Machine-learning estimates for known or invented materials (not first-principles results).

When tetragonal Hf₃GaC (#127) is calculated with ML-r2SCAN meta-GGA, the reflectivity at 650 nm is 45.2 %.

When tetragonal Hf₂SnPt₄Rh₇ (#123) is calculated with ML-r2SCAN meta-GGA, the reflectivity at 650 nm is 58.2 %.

We ran ML-r2SCAN meta-GGA on rhombohedral Y₂Ga₂Se (#166) and found that its reflectivity at 650 nm is 47.6 %.

When tetragonal Y₂RhPt (#123) is calculated with ML-r2SCAN meta-GGA, the reflectivity at 650 nm is 59.1 %.

When tetragonal BaNiIn₆ (#123) is calculated with ML-r2SCAN meta-GGA, the reflectivity at 650 nm is 57.6 %.

We ran ML-r2SCAN meta-GGA on tetragonal YRhIrB₂ (#119) and found that its reflectivity at 650 nm is 46.0 %.

We ran ML-r2SCAN meta-GGA on monoclinic Sr₂Pt₂Sn₃ (#12) and found that its reflectivity at 650 nm is 56.6 %.

We ran ML-r2SCAN meta-GGA on monoclinic Nb₁₃In₁₅PtRh₆ (#10) and found that its reflectivity at 650 nm is 57.5 %.

When trigonal V₂Pt₂C₃SeS (#156) is calculated with ML-r2SCAN+rVV10, the reflectivity at 650 nm is 48.3 %.

When Ca2InSn2 (P4/mbm) is calculated with ML-r2SCAN meta-GGA, the reflectivity at 650 nm is 53.9 %.

We ran ML-r2SCAN meta-GGA on monoclinic MnRhPt₃ (#15) and found that its reflectivity at 650 nm is 69.2 %.

We ran ML-r2SCAN meta-GGA on tetragonal Hf₂RhGe₂ (#127) and found that its reflectivity at 650 nm is 48.3 %.

We ran ML-r2SCAN meta-GGA on Mg2RuPd6 (C2/m) and found that its reflectivity at 650 nm is 68.0 %.

When tetragonal Mg₂MoIn₉ (#123) is calculated with ML-r2SCAN meta-GGA, the reflectivity at 650 nm is 75.4 %.

When cubic Sc₁₁Ir₄ (#225) is calculated with ML-r2SCAN meta-GGA, the reflectivity at 650 nm is 47.4 %.

When La2NiPt3Al4 (P-4m2) is calculated with ML-r2SCAN meta-GGA, the reflectivity at 650 nm is 58.8 %.

When ScZrPdIn (P4mm) is calculated with ML-r2SCAN meta-GGA, the reflectivity at 650 nm is 52.1 %.

When tetragonal CaAu₂Si₂ (#139) is calculated with ML-r2SCAN meta-GGA, the reflectivity at 650 nm is 42.7 %.

We ran ML-r2SCAN meta-GGA on tetragonal Ga₆ZnIn₂ (#136) and found that its reflectivity at 650 nm is 89.0 %.

We ran ML-r2SCAN+rVV10 on trigonal Y₂SbS (#164) and found that its reflectivity at 650 nm is 33.9 %.

When orthorhombic Ba₂Pt₃Al₅ (#72) is calculated with ML-r2SCAN meta-GGA, the reflectivity at 650 nm is 58.1 %.

When monoclinic Zr₅O₃ (#9) is calculated with ML-r2SCAN meta-GGA, the reflectivity at 650 nm is 49.0 %.

When orthorhombic HfPt₂Cu (#59) is calculated with ML-r2SCAN meta-GGA, the reflectivity at 650 nm is 53.9 %.

When La3Pt2Ge4 (C2/m) is calculated with ML-r2SCAN meta-GGA, the reflectivity at 650 nm is 46.2 %.

We ran ML-r2SCAN meta-GGA on monoclinic V₅ReH₃ (#8) and found that its reflectivity at 650 nm is 57.2 %.

We ran ML-r2SCAN meta-GGA on monoclinic Nb₃Al₃Ag₅Mo₆ (#14) and found that its reflectivity at 650 nm is 58.6 %.

When Mg2Pd8As (P4/mmm) is calculated with ML-r2SCAN meta-GGA, the reflectivity at 650 nm is 62.8 %.

We ran ML-r2SCAN meta-GGA on tetragonal Y₄ZnIn₂₀Ga₃ (#123) and found that its reflectivity at 650 nm is 78.6 %.

When tetragonal SrLa₂Au₂ (#127) is calculated with ML-r2SCAN meta-GGA, the reflectivity at 650 nm is 63.6 %.

When L12 Mg₃Sn is calculated with ML-r2SCAN meta-GGA, the reflectivity at 650 nm is 68.9 %.

We ran ML-r2SCAN+rVV10 on rhombohedral La₈Sb₃BiTe₄ (#166) and found that its reflectivity at 650 nm is 28.2 %.

We ran ML-r2SCAN meta-GGA on orthorhombic Zr₂NbPt (#40) and found that its reflectivity at 650 nm is 67.0 %.